A fitted model's guesses (not first-principles results)

We ran ML-DFT (r2SCAN) on an AlLu gate electrode on HfO2, interfacial oxygen 7 nm⁻² (remark: a learned potential made the glass; this method failed a lab check) and found that its effective work function is 3.36 eV.
We ran ML-DFT (r2SCAN) on Ru3Rh on amorphous HfO2 (remark: a learned potential made the glass; this method failed a lab check) and found that its effective work function is 4.45 eV.
We ran ML-DFT (r2SCAN) on a Mo3La gate electrode on SiO2 (remark: a learned potential made the glass; this method failed a lab check) and found that its effective work function is 3.24 eV.
When a Ba3Au gate electrode on HfSiO4 is calculated with ML-DFT (r2SCAN) (remark: a learned potential made the glass; this method failed a lab check), the effective work function is 3.63 eV.
We ran ML-DFT (r2SCAN) on a crystalline TaWN2 gate electrode on HfO2 (remark: a learned potential made the glass; this method failed a lab check) and found that its effective work function is 4.60 eV.
We ran ML-DFT (r2SCAN) on a Sr3Ni gate electrode on Al2O3 (remark: a learned potential made the glass; this method failed a lab check) and found that its effective work function is 3.24 eV.
We ran ML-DFT (r2SCAN) on a La3Ta gate electrode on HfO2 (remark: a learned potential made the glass; this method failed a lab check) and found that its effective work function is 3.29 eV.
When a Sb3Ni gate electrode on SiO2 is calculated with ML-DFT (r2SCAN) (remark: a learned potential made the glass; this method failed a lab check), the effective work function is 4.42 eV.
When a crystalline MoSc gate electrode on HfO2 is calculated with ML-DFT (r2SCAN) (remark: a learned potential made the glass; this method failed a lab check), the effective work function is 3.46 eV.
We ran ML-DFT (r2SCAN) on a MoIr gate electrode on Al2O3 (remark: a learned potential made the glass; this method failed a lab check) and found that its effective work function is 4.41 eV.
When crystalline Ti3HfN4 on amorphous ZrO2 is calculated with ML-DFT (r2SCAN) (remark: a learned potential made the glass; this method failed a lab check), the effective work function is 3.60 eV.
We ran ML-DFT (r2SCAN) on RuAl on amorphous Al2O3 (remark: a learned potential made the glass; this method failed a lab check) and found that its effective work function is 4.01 eV.
When AlY on amorphous SiO2 is calculated with ML-DFT (r2SCAN) (remark: a learned potential made the glass; this method failed a lab check), the effective work function is 3.28 eV.
We ran ML-DFT (r2SCAN) on a CoMg gate electrode on ZrO2 (remark: a learned potential made the glass; this method failed a lab check) and found that its effective work function is 3.52 eV.
When a CoIr gate electrode on HfO2, interfacial oxygen 2 nm⁻² is calculated with ML-DFT (r2SCAN) (remark: a learned potential made the glass; this method failed a lab check), the effective work function is 4.93 eV.
We ran ML-DFT (r2SCAN) on a largely disordered Mg3Mo gate electrode on HfSiO4 (remark: a learned potential made the glass; this method failed a lab check) and found that its effective work function is 3.72 eV.